| compound | space group | functional | effective hole mass [m_e] |
|---|---|---|---|
| NaU2O5 | I4/mcm | ML-r2SCAN+rVV10 | 13 |
| BaN2·2H2O | C2/c | ML-r²SCAN | 3.0 |